Machine-learning estimates, not calculations

crystal & method & remark & result \\
\hline
Zn(0001) bonded to YTaO4(010) (M′-fergusonite structure) & estimated r²SCAN+rVV10 & this method failed a lab check: a work of adhesion's change between two substrates & separation work 0.48 J/m² \\
P63/mmc Ti3AlC2(0001) on Im-3m Ra(110) & estimated r²SCAN+rVV10 & - & ideal work of separation (W_sep) 1.39 J/m² \\
cubic NdSe(100)/cubic FeRh(100) junction & estimated r²SCAN+rVV10 & - & ideal work of separation (W_sep) 2.39 J/m² \\
rhombohedral Zr3O(0001)/bcc Ta(110) junction & estimated r²SCAN+rVV10 & - & ideal work of separation (W_sep) 4.57 J/m² \\
orthorhombic V2MoO8(010)/cubic Si(110) junction & estimated r²SCAN+rVV10 & - & ideal work of separation (W_sep) 2.65 J/m² \\
Pm-3m MgAu(100) on I41/amd Mo2N(001) & estimated r²SCAN+rVV10 & - & ideal work of separation (W_sep) 2.41 J/m² \\
TiAl(101) bonded to MoO2(100) (tugarinovite structure) & estimated r²SCAN+rVV10 & this method has passed no lab check, and failed one on pairs that react & separation work 2.8 J/m² \\
monoclinic Nb2Se3(10-1)/β-W(110) junction & estimated r²SCAN+rVV10 & - & ideal work of separation (W_sep) 2.2 J/m² \\
tetragonal ZnGa2Te4(001)/loellingite FeAs2(101) junction & estimated r²SCAN+rVV10 & - & ideal work of separation (W_sep) 1.21 J/m² \\
rhombohedral KLaTe2(0001)/α-Mg3Sb2(0001) junction & estimated r²SCAN+rVV10 & - & ideal work of separation (W_sep) 0.7 J/m² \\
Fm-3m Rh(100) on Pm-3m MgAu(111) & estimated r²SCAN+rVV10 & - & ideal work of separation (W_sep) 3.23 J/m² \\
Fm-3m K2Te(111) on Fdd2 PtF4(110) & estimated r²SCAN+rVV10 & - & ideal work of separation (W_sep) 1.49 J/m² \\
trigonal TiTe2(0001)/hexagonal Mg(10-10) junction & estimated r²SCAN+rVV10 & - & ideal work of separation (W_sep) 0.83 J/m² \\
antiperovskite Ti3InN(100)/trigonal BaMg2Sb2(0001) junction & estimated r²SCAN+rVV10 & this method failed a lab check: work of separation & ideal work of separation (W_sep) 1.72 J/m² \\
perovskite CaSnO3(010)/cubic KCl(100) junction & estimated r²SCAN+rVV10 & - & ideal work of separation (W_sep) 0.44 J/m² \\
hexagonal YCu5(0001)/palmierite-type Ba3P2O8(0001) junction & estimated r²SCAN+rVV10 & this method failed a lab check: work of separation & ideal work of separation (W_sep) 0.73 J/m² \\
hexagonal BaAg5(0001)/cuprite Cu2O(111) junction & estimated r²SCAN+rVV10 & this method failed a lab check: work of separation & ideal work of separation (W_sep) 2.01 J/m² \\
Cu(001) bonded to CdF2(110) (fluorite structure) & estimated r²SCAN+rVV10 & this method failed a lab check: a work of adhesion's change between two substrates & separation work 1.09 J/m² \\
P63/mmc MnBi(10-10) on P213 FeSi(110) & estimated r²SCAN+rVV10 & this method failed a lab check: work of separation & ideal work of separation (W_sep) 2.3 J/m² \\
Nb(110) bonded to Ni2Si(210) (Co2Si structure) & estimated r²SCAN+rVV10 & this method has passed no lab check, and failed one on pairs that react & separation work 4.37 J/m² \\
tetragonal Mn2Au(001)/cubic Ag2O(100) junction & estimated r²SCAN+rVV10 & this method failed a lab check: work of separation & ideal work of separation (W_sep) 3.51 J/m² \\
P63/mmc Ti2GaC(0001) on I-42d CuBSe2(101) & estimated r²SCAN+rVV10 & this method failed a lab check: work of separation & ideal work of separation (W_sep) 2.98 J/m² \\
Pnma Fe3C(110) on R-3m RbYS2(10-14) & estimated r²SCAN+rVV10 & this method failed a lab check: work of separation & ideal work of separation (W_sep) 1.18 J/m² \\
tetragonal SnO(001)/zinc-blende AlSb(100) junction & estimated r²SCAN+rVV10 & - & ideal work of separation (W_sep) 0.5 J/m² \\